At the ML-r2SCAN+rVV10 with HSE06 band edges level, P63mc InN(10-10) on F-43m GaAs(111)A, fit 2 shows a valence offset (film less substrate) of -0.98 eV. According to ML-r2SCAN+rVV10 with HSE06 band edges, I-43m Ca4Al6O13(100) on P63mc ZnO(11-20) has a valence offset (film less substrate) of -0.65 eV. According to ML-r2SCAN+rVV10 with HSE06 band edges, GaS (0001) grown on PtS (110), lattice match 2 has a valence offset (film less substrate) of -0.65 eV. According to ML-r2SCAN+rVV10 with HSE06 band edges, Pmc21 ScAlN2(010) [wurtzite (10-10)] on F-43m InP(111)A, fit 2 has a valence offset (film less substrate) of -1.33 eV.